Predictions of a model fitted to DFT for real and hypothetical materials (not first-principles results):

When the (0001) surface of Nb2GaB in P63/mmc is calculated with ML-DFT (PBEsol), the work function Φ is 4.6 eV.
When a (10-14)-oriented surface of LiCuAl in P3m1 is calculated with ML-r2SCAN+rVV10, the work function Φ is 3.7 eV.
When a (11-20)-oriented surface of RhCuF2Sb2 in R-3 is calculated with ML-r2SCAN+rVV10, the work function Φ is 4.6 eV.
When a (101)-oriented surface of In2VSb in Cmcm is calculated with ML-DFT (r2SCAN), the work function Φ is 4.2 eV.
We ran ML-r2SCAN+rVV10 on the (010) surface of Y7In3N2 in Cmmm and found that its work function Φ is 3.3 eV.
We ran ML-DFT (r2SCAN) on a (100)-oriented surface of Gd2AuBi4 in P-4m2 and found that its work function Φ is 4.2 eV.
When the (0001) surface of RbSc2S3 in P-3m1 is calculated with ML-r2SCAN+rVV10, the work function Φ is 2.2 eV.
When a (0001)-oriented surface of LaMnB4 in P-6m2 is calculated with ML-r2SCAN+rVV10, the work function Φ is 2.7 eV.
When a (111)-oriented surface of Sr5Sn2 in C2/c is calculated with ML-DFT (r2SCAN), the work function Φ is 2.4 eV.
We ran ML-DFT (r2SCAN) on a (001)-oriented surface of RbLa2Pt4 in I4/mmm and found that its work function Φ is 1.5 eV.
We ran ML-r2SCAN+rVV10 on a (001)-oriented surface of Nb3Cu2 in I4/mmm and found that its work function Φ is 4.7 eV.
We ran ML-DFT (r2SCAN) on a (010)-oriented surface of La4Th3Al2Ga10Pd6 in Cmcm and found that its work function Φ is 3.5 eV.